Estimates, from a fitted model

# ML-estimated elastic constant C11 [gigapascals]; ML-estimated compression modulus [GPa]
SrPdF$_4$ | 87 66
GeB$_2$Mo$_5$ | 460 272
CeRhInSn$_4$ | 132 78
Sb$_4$C$_3$ | 70 29.8
Fe2O4Tl | 129 90
cubic FeCoCu (Fm$\bar{3}$m) | 192 152
Nb$_{0.9}$Mn$_{2.1}$ | 246 166
tetragonal Hf$_5$Al$_4$ (P4$_1$2$_1$2) | 243 121
K$_2$Ca$_3$Te$_4$ | 45.3 23.9
Mo$_3$Sb$_{3.63}$Te$_{3.37}$ | 167 93
TiCl$_{0.08}$B$_{1.89}$ | 587 233
Na$_4$GeS$_4$ | 48.3 26.9
SbTe$_2$ | 65 35.3
hexagonal MgPt$_2$ (P6$_3$/mmc) | 265 172
Fe2TeO2 | 130 76
Gd$_6$CdTe$_{10}$ | 78 49.8
EuRu2Ge2 | 185 92
cubic Fe$_{0.22}$Ni$_{0.78}$ (Fm$\bar{3}$m) | 236 182
LiCo$_{0.97}$Rh$_{0.03}$O$_2$ | 341 158
Na0.02Li0.98InO2 | 214 108
Cu$_3$Al$_2$(SiO$_4$)$_3$ | 293 165
K$_3$LiCr$_2$O$_8$ | 52 29.5
Pt$_4$CoSiB$_2$ | 293 248
Rb$_3$NaCr$_2$O$_8$ | 56 30.7